Machine-learning estimates, not calculations

C2/m CuAl(001) on Pm-3m NbO(110)
functional: estimated r²SCAN+rVV10
work of separation per unit area: 2.58 J m-2

P4/nmm BaZrN2(001) on Fm-3m PbSe(110)
functional: estimated r²SCAN+rVV10
work of separation per unit area: 0.69 J m-2

Fm-3m Au(111) on P4/mmm MnPd(001)
functional: estimated r²SCAN+rVV10
work of separation per unit area: 3.19 J m-2

cubic NdSe (100) with a tetragonal Y2BiO2 (101) overlayer
functional: estimated r²SCAN+rVV10
work of separation per unit area: 1.06 J m-2

orthorhombic Ta3I7 (001) with a chalcopyrite CaGeN2 (110) overlayer
functional: estimated r²SCAN+rVV10
work of separation per unit area: 0.28 J m-2

I4/mmm WSi2(101) on P6/mmm FeSn(20-21)
functional: estimated r²SCAN+rVV10
work of separation per unit area: 2.41 J m-2

R-3c NdAlO3(10-14) on I-42d CuAlS2(110)
functional: estimated r²SCAN+rVV10
work of separation per unit area: 1.07 J m-2

R-3 ZnPtF6(12-32) on Fm-3m Na2Se(111)
functional: estimated r²SCAN+rVV10
work of separation per unit area: 0.87 J m-2

P42/mnm CrO2(100) on Pnma GdAlO3(001)
functional: estimated r²SCAN+rVV10
remark: this method failed a lab check: work of separation
work of separation per unit area: 2.52 J m-2

rhombohedral Y2C (0001) with a TaN (10-11) (P-6m2) overlayer
functional: estimated r²SCAN+rVV10
work of separation per unit area: 2.55 J m-2

I4/mcm CuAl2(110) on P6/mmm NbB2(0001)
functional: estimated r²SCAN+rVV10
work of separation per unit area: 4.09 J m-2

C2/c CaAl4O7(100) on R-3m Ba3Nb2O8(0001)
functional: estimated r²SCAN+rVV10
work of separation per unit area: 1.07 J m-2

Fm-3m ErSb(100) on Fm-3m Au(110)
functional: estimated r²SCAN+rVV10
work of separation per unit area: 1.88 J m-2

orthorhombic Ag3AsS4 (010) with an orthorhombic Pd3Te2 (110) overlayer
functional: estimated r²SCAN+rVV10
remark: this method failed a lab check: work of separation
work of separation per unit area: 0.9 J m-2

WC-type ZrTe (11-20) with a hexagonal WC (11-20) overlayer
functional: estimated r²SCAN+rVV10
work of separation per unit area: 2.6 J m-2

tetragonal PrOI (001) with a body-centered tetragonal In (110) overlayer
functional: estimated r²SCAN+rVV10
remark: this method failed a lab check: work of separation
work of separation per unit area: 0.22 J m-2

rhombohedral Pd20Te7 (11-20) with an orthorhombic HfSi (001) overlayer
functional: estimated r²SCAN+rVV10
work of separation per unit area: 3.26 J m-2

rhombohedral BiI3 (01-12) with a rhombohedral GaF3 (01-12) overlayer
functional: estimated r²SCAN+rVV10
work of separation per unit area: 0.25 J m-2

bcc Na (111) with a B2 TiRe (111) overlayer
functional: estimated r²SCAN+rVV10
work of separation per unit area: 1.61 J m-2

trigonal ZrTe2 (0001) with a γ′-Cu3Al (100) overlayer
functional: estimated r²SCAN+rVV10
work of separation per unit area: 0.86 J m-2

I4/m Nb5Te4(100) on Fm-3m SrTe(100)
functional: estimated r²SCAN+rVV10
remark: this method failed a lab check: work of separation
work of separation per unit area: 0.17 J m-2

I4/mmm ZrH2(101) on I4/m Ti5Te4(110)
functional: estimated r²SCAN+rVV10
work of separation per unit area: 1.09 J m-2

tetragonal ZnGa2Te4 (100) with a hexagonal Pt2Si3 (10-10) overlayer
functional: estimated r²SCAN+rVV10
remark: this method failed a lab check: work of separation
work of separation per unit area: 0.53 J m-2

C2/m Ta2Te3(20-1) on Pm-3m ErMg(111)
functional: estimated r²SCAN+rVV10
work of separation per unit area: 1.73 J m-2

L12 VRh3 (110) with a tetragonal TaAs (103) overlayer
functional: estimated r²SCAN+rVV10
work of separation per unit area: 3.51 J m-2

rhombohedral SrSn2As2 (0001) with a cubic TmAu (111) overlayer
functional: estimated r²SCAN+rVV10
work of separation per unit area: 1.57 J m-2

P-6m2 NbN(10-10) on Pm-3m ScAl3(110)
functional: estimated r²SCAN+rVV10
work of separation per unit area: 2.87 J m-2

tetragonal PrOCl (001) with a cubic GaAs (110) overlayer
functional: estimated r²SCAN+rVV10
work of separation per unit area: 0.24 J m-2

tetragonal SnO2 (101) with a D022 NbGa3 (101) overlayer
functional: estimated r²SCAN+rVV10
remark: this method failed a lab check: work of separation
work of separation per unit area: 2.19 J m-2

Fm-3m Ir(110) on I4/mmm Sm2O2Te(103)
functional: estimated r²SCAN+rVV10
remark: this method failed a lab check: work of separation
work of separation per unit area: 2.17 J m-2

Fm-3m Ag(111) on Pm-3n Nb3Pt(110)
functional: estimated r²SCAN+rVV10
work of separation per unit area: 2.89 J m-2

trigonal CaZn2As2 (10-11) with a tetragonal CoPt (001) overlayer
functional: estimated r²SCAN+rVV10
remark: this method failed a lab check: work of separation
work of separation per unit area: 2.28 J m-2